Output of a DFT surrogate for known or invented materials (not calculations)

| crystal | symmetry | system | method | ionization energy [eV] |
|---|---|---|---|---|
| AlGa<sub>2</sub>N<sub>3</sub> | Cmc2<sub>1</sub>, #36 | (100) face, from the bulk band edges | ML-DFT-r2SCAN | 6.24 |
| Sn<sub>3</sub>SiS<sub>8</sub> | C2/m, #12 | (201) face, from the bulk band edges | ML-DFT-r2SCAN | 6.66 |
| Mo(PO<sub>4</sub>)F | C2/c, #15 | (110) face, from the bulk band edges | ML-r2SCAN+U | 7.82 |
| GeSe | Pnma | (101) surface, from the bulk band edges | ML-r2SCAN+rVV10 | 5.03 |
| rhombohedral As4B4SeZn (11-20) surface | R3m, #160 | from the bulk band edges | ML-DFT-HSE06 | 5.17 |
| SrAl<sub>2</sub>O<sub>5</sub> | Pmmn, #59 | (001) face, from the bulk band edges | ML-DFT-HSE06 | 6.04 |
| FeAgF4 | P-1 | (100) surface, from the bulk band edges | ML-r2SCAN+U | 7.04 |
| Zn<sub>2</sub>GaSbN<sub>4</sub> | Pm, #6 | (10-1) face, from the bulk band edges | ML-DFT-HSE06 | 5.79 |
| ZrOCl | P4/nmm, #129 | (001) face, from the bulk band edges | ML-DFT-r2SCAN | 4.91 |
| LiPuCl<sub>5</sub> | C2/c, #15 | (110) face, from the bulk band edges | ML-DFT-HSE06 | 8.67 |
| BaCaSi | Pnma, #62 | (101) face, from the bulk band edges | ML-DFT-HSE06 | 2.53 |
| LiPF<sub>6</sub> | R-3, #148 | (12-32) face, from the bulk band edges | ML-DFT-HSE06 | 11.51 |
| Y<sub>2</sub>ZnS<sub>4</sub> | Fd-3m, #227 | (111) face, from the bulk band edges | ML-r2SCAN+rVV10 | 4.72 |
| Li<sub>5</sub>NH<sub>2</sub> | Immm, #71 | (100) face, from the bulk band edges | ML-DFT-HSE06 | 3.84 |
| ZrCo<sub>2</sub>Pb<sub>3</sub>C<sub>4</sub>O<sub>13</sub> | P2<sub>1</sub>, #4 | (001) face, from the bulk band edges | ML-DFT-HSE06 | 6.38 |
| AgYTe<sub>2</sub> | R-3m, #166 | (01-12) face, from the bulk band edges | ML-DFT-HSE06 | 5.52 |
| BeNb<sub>2</sub>O<sub>6</sub> | C2/m, #12 | (20-1) face, from the bulk band edges | ML-DFT-r2SCAN | 8.80 |
| MgPt<sub>2</sub>Se<sub>2</sub>O<sub>8</sub> | R-3, #148 | (01-12) face, from the bulk band edges | ML-DFT-HSE06 | 6.82 |
| Sc<sub>2</sub>Ni<sub>2</sub>BiSb | Pm, #6 | (001) face, from the bulk band edges | ML-DFT-HSE06 | 3.65 |
| Sr<sub>4</sub>AsPS | P-1, #2 | (011) face, from the bulk band edges | ML-DFT-HSE06 | 3.06 |
| TaTi<sub>3</sub>NbAl<sub>2</sub>PbO<sub>15</sub> | P1, #1 | (-132) face, from the bulk band edges | ML-DFT-HSE06 | 7.80 |
| Sn3SiO8 | Immm | (001) surface, from the bulk band edges | ML-DFT-HSE06 | 8.78 |
| Li2VF4 | Imma | (211) surface, from the bulk band edges | ML-r2SCAN+U | 3.87 |
| SrMnP<sub>2</sub>O<sub>7</sub> | P2<sub>1</sub>/c, #14 | (100) face, from the bulk band edges | ML-DFT-HSE06 | 5.53 |
| PdAsO<sub>4</sub> | C2/c, #15 | (112) face, from the bulk band edges | ML-DFT-HSE06 | 8.53 |
| RbFeO<sub>2</sub> | P-1, #2 | (110) face, from the bulk band edges | ML-DFT-HSE06 | 4.66 |
| MgMn2O4 | I41/amd | (210) surface, from the bulk band edges | ML-DFT-HSE06 | 6.45 |
| RePO<sub>2</sub>F<sub>8</sub> | P2<sub>1</sub>/c, #14 | (10-1) face, from the bulk band edges | ML-DFT-HSE06 | 10.86 |
| MgCdSe<sub>2</sub> | Pmc2<sub>1</sub>, #26 | (010) face, from the bulk band edges | ML-DFT-HSE06 | 6.75 |
| GaOBr | P4/nmm, #129 | (100) face, from the bulk band edges | ML-DFT-r2SCAN | 7.33 |
| Mg<sub>5</sub>MnV<sub>2</sub>O<sub>8</sub> | I2<sub>1</sub>2<sub>1</sub>2<sub>1</sub>, #24 | (012) face, from the bulk band edges | ML-r2SCAN+U | 3.02 |
| Ba<sub>2</sub>CaSb<sub>2</sub> | P2<sub>1</sub>/c, #14 | (10-1) face, from the bulk band edges | ML-r2SCAN+rVV10 | 3.50 |